crystal & symmetry & case & functional & remark & result \\
\hline
AgBe2AlTe4 & I-4, No. 82 & Cu in an interstitial position (Cu_i) & an ML model of the study of a defect (r²SCAN, against HSE06's band edges) & further charges may be stable & defect's formation energy in mid-gap, under the growth that favours it 1.70 eV \\
magnesium metasilicate (MgSiO3) & R-3, No. 148 & Cl atom occupying an O lattice site (ClO), in the growth that favours it most & ML-r²SCAN with HSE06 band edges & further charges may be stable & formation energy with Fermi level in mid gap 3.33 eV \\